Values estimated by a neural network (not calculations).

Calculations on NdMnCu3TeO10 [P-1] with ML-r2SCAN+U yield a hole mass of 6 m_e.
Calculations on the In0.375Ga0.625As0.8125Sb0.1875–Ga0.0625Al0.9375P heterointerface on a (001) GaP substrate with ML-HSE06+SOC (remark: this method failed a lab check) yield an electron barrier from the first layer into the second of 0.0 eV.
Calculations on Sr6ZrTi3Al2Sb12 [C2/m] with ML-r2SCAN+rVV10 yield a plasma frequency of 2.0 eV.
With ML-r2SCAN+rVV10, we obtain for a neutral Se vacancy in HgZnSe2 [P-4m2] (Se-rich) a formation energy of 1.8 eV.
With ML-r²SCAN, we obtain for Ta2Ru2C2O4F17 [P21/m] a hole mass of 29 m_e.
With ML-r2SCAN with HSE06 band edges, we obtain for Cl_O in Ca3TeO6 [R-3] (remark: further charges may be stable) a transition level above valence band (0/-1) of 3.9 eV.
Calculations on a-SiO2-Y2O3-B2O3-Al2O3 (molar ratio 60.1:18.9:15.4:5.6) with ML-r2SCAN+rVV10 (remark: a learned potential made the glass) yield a Young's modulus of 76 GPa.
With an ML model of a learned potential, we obtain for a-Al0.63Si0.37O1.27N0.28 a density of 2.8 g/cm³.
With ML-HSE, we obtain for Si_C in scandium aluminum carbide ScAl3C3 [P63/mmc] (remark: further charges may be stable) a transition level above valence band (0/-1) of 0.9 eV.
Calculations on the Au(111)/Zr-ended 211 MAX-structured Zr2SnC(0001) interface with ML-r2SCAN+rVV10 (remark: this method failed a lab check) yield a work of separation of 4.2 J/m².
With ML-r2SCAN+rVV10, we obtain for CaMg3H24N8Cl8 [C2/m] a hole mass of 5 m_e.
With ML-r2SCAN with HSE06 band edges, we obtain for Hg_Na in NaInHg2TeS3 [P1] (remark: further charges may be stable) a transition level above valence band (+1/0) of 1.6 eV.
With ML-r2SCAN with HSE06 band edges, we obtain for S on Al's site in GaAl2CrS6 [C2/c] (remark: further charges may be stable) a transition level above valence band (+1/0) of 0.9 eV.
Calculations on In0.75Ga0.25P/AlP on AlAs(110) with ML-HSE06+SOC (remark: this method failed a lab check) yield a hole barrier from the first layer into the second of 0.5 eV.
With an ML model of a dielectric-dependent hybrid+SOC, we obtain for the BaZr0.75Ti0.25O3–PbSnO3 heterointerface on a (001) BaTiO3 substrate (remark: this method failed a lab check) a hole barrier from the first layer into the second of -0.7 eV.
Calculations on Ti2InP3Ir3 [P-62m] with ML-r²SCAN yield a plasma frequency of 2.6 eV.
With ML-r2SCAN+rVV10, we obtain for Cs2Sr5Sb2P2 [I41/a] (remark: without LO-TO splitting) a highest zone-center phonon of 247 cm-1.
Calculations on W2Ge3Zn [Fmm2] with ML-r²SCAN yield a bulk modulus of 184 GPa.
With ML-r²SCAN, we obtain for BaCu2GeS4 [P3121] a hole mass of 1.3 m_e.
Calculations on the silver tantalum oxide AgTaO3 [Pnma] with ML-r2SCANh yield a static dielectric constant of 110.
With ML-r²SCAN, we obtain for Hf4Cu3Sb [I41md] (remark: without LO-TO splitting) a highest zone-center phonon of 224 cm-1.
Calculations on Hg_Cu in lanthanum copper indium oxide LaCu2InO5 [Pc] with ML-r2SCAN with HSE06 band edges (remark: further charges may be stable) yield a transition level above valence band (+1/0) of 1.6 eV.
Calculations on Sc3Zn7Ga4 [C2/m] with ML-GGA-PBEsol yield a bulk modulus of 94 GPa.
With ML-r²SCAN, we obtain for PdPo7O16 [C2] (temperature: 300) a mean lattice thermal conductivity with one isotope of each element at 300 K by the Boltzmann equation in r2SCAN of 1.4 W/(m K).
With ML-r²SCAN, we obtain for the strontium tin oxide Sr2Sn3O8 [Pban] an electronic permittivity of 3.5.
With ML-r²SCAN, we obtain for Rh with O in solid solution (400 K) a free energy of segregation to grain boundaries of -1.2 eV.
With ML-r²SCAN, we obtain for 4H-SiC(0001) contacted by GdSi2 an interface energy of 1.5 J/m².
Calculations on Mg2MoNi9 intermetallic [R3m] with ML-r²SCAN yield a bulk modulus of 183 GPa.
With ML-HSE06+SOC, we obtain for the In0.0625Al0.625Ga0.3125As0.8125P0.1875–In0.0625Al0.9375As heterointerface on a (001) In0.1875Al0.8125Sb substrate (remark: this method failed a lab check) an electron barrier from the first layer into the second of 0.1 eV.
Calculations on Ge3CuAl2 [Pnma] with ML-r²SCAN yield a shear modulus of 42 GPa.
Calculations on amorphous HfZrO4 on a SiGe substrate with ML-r2SCAN with hybrid band edges (remark: a learned potential made the glass; this method failed a lab check) yield an electron barrier of 1.7 eV.
With ML-r2SCAN+rVV10, we obtain for the sodium copper chloride Na3Cu2Cl5 [Pnma] a formation energy of -1.5 eV/atom.